Estimates, from a fitted model

Columns: ML-estimated fundamental gap [eV]; ML-estimated Debye temperature [K]; ML-estimated Young's modulus [GPa]; ML-estimated formation enthalpy [eV per atom]
KAuBr3, 1.49, 120, 16.7, -0.9
K3In0.92Ga0.08P2, 1.34, 220, 28.3, -0.53
K2Zn3GeSb4, 0.38, 180, 33.3, -0.29
NaCd4As2.4P0.6, 0.50, 200, 51, -0.27
Ca3GaSb3 (Cmce), 0.67, 240, 57, -0.9
GeS1.44Se0.56, 2.73, 200, 28.3, -0.43
K2.1Cs0.9Zr4Ag2F23, 2.72, 230, 36.0, -3.3
BaSe0.15S0.85, 3.51, 230, 65, -2.4
Mg0.03Sc2Zn0.97Se4, 1.43, 270, 71, -1.6
Mg3B25Si25C8, 1.86, 910, 293, -0.11
MgCa2MoO6, 2.75, 570, 196, -2.9
Ca6Gd2W3S18, 1.86, 270, 62, -1.6
CsLa(SnSe3)2, 1.76, 160, 30.1, -1.1
Ba0.9Sn0.1Ag2GeS4, 2.01, 210, 45.1, -0.9
ZnSiAg2Te4, 1.60, 180, 45.8, -0.24
Si0.026Ge0.9177As0.0483Sn0.008, 0.65, 330, 102, 0.00
CuBiSe0.6S0.4O, 0.90, 260, 86, -0.75
Lu0.52Gd0.48VO4, 3.64, 400, 133, -3.1
MnBi2S4, 0.82, 190, 43.4, -0.54
RbSnBr1.6Cl1.4, 2.68, 140, 20.4, -1.5
AlAsPd2O5 (P63/mmc), 2.23, 350, 101, -1.7
Na3BiSi2S0.06O6.94, 3.87, 410, 87, -2.4
Mn0.55Zn0.45SiN2, 3.75, 700, 251, -1.0
Sm8Sb2Ga2WS20, 1.99, 270, 77, -1.7
CuY2S4O16, 3.57, 400, 73, -2.1
Eu0.85Mg0.15HgGeSe4, 2.00, 170, 42.6, -0.9
Sn0.96Co0.04O2, 3.69, 540, 256, -2.0
Ga1.2Cu1.01Se1.99, 1.60, 260, 78, -0.57
Al0.84B0.16N, 5.84, 930, 324, -1.5
C0.8N0.2, 3.22, 640, 117, 0.20
SbSe4Te4W4, 0.60, 180, 66, -0.33
Sr5Zn3SO7, 3.51, 380, 117, -2.5